Machine-learning estimates, not calculations

Compound & Functional & Remark & Result \\
\hline
cubic ScPd3 (110)/cubic V3Sb (110) & estimated r²SCAN+rVV10 & - & work of interfacial separation 4.83 J/m^2 \\
orthorhombic LaOS (110)/cubic Ge (111) & estimated r²SCAN+rVV10 & - & work of interfacial separation 0.96 J/m^2 \\
zircon-type HfSiO4 (100)/cubic ErAuSn (110) & estimated r²SCAN+rVV10 & - & work of interfacial separation 1.46 J/m^2 \\
Fdd2 Sr3As4(110) on Fd-3m CoCr2O4(100) & estimated r²SCAN+rVV10 & - & work of interfacial separation 1.85 J/m^2 \\
perovskite CaSnO3 (001)/cubic SrF2 (110) & estimated r²SCAN+rVV10 & - & work of interfacial separation 1.04 J/m^2 \\
P63/mmc WB2(0001) on Pnnm InS(101) & estimated r²SCAN+rVV10 & this method failed a lab check: work of separation & work of interfacial separation 3.04 J/m^2 \\
In (101)/V-ended A15-structured V3Si (111) interface & estimated r²SCAN+rVV10 & this method has passed no lab check, and failed one on pairs that react & work of separation (WoS) 2.89 J/m^2 \\
hexagonal NiSb (10-11)/chalcopyrite CuAlTe2 (001) & estimated r²SCAN+rVV10 & this method failed a lab check: work of separation & work of interfacial separation 1.28 J/m^2 \\
tetragonal Ni3P (110)/tetragonal CdZnTe2 (100) [zincblende (110)] & estimated r²SCAN+rVV10 & this method failed a lab check: work of separation & work of interfacial separation 1.01 J/m^2 \\
P4/mbm Mo3B2(110) on R-3m NaInS2(10-11) & estimated r²SCAN+rVV10 & this method failed a lab check: work of separation & work of interfacial separation 2.23 J/m^2 \\
P6/mmm BaAg5(0001) on I4/mcm Ta5Ge3(101) & estimated r²SCAN+rVV10 & - & work of interfacial separation 2.25 J/m^2 \\
monoclinic Pt5Se4 (001)/tetragonal ZnSnAs2 (110) & estimated r²SCAN+rVV10 & this method failed a lab check: work of separation & work of interfacial separation 0.87 J/m^2 \\